Surrogate-model predictions

Q: What does ML-DFT (r2SCAN) give for W migration by the interstitial mechanism in SiC (P63mc) (4H, charge +2)?
A: The migration barrier is 2.68 eV.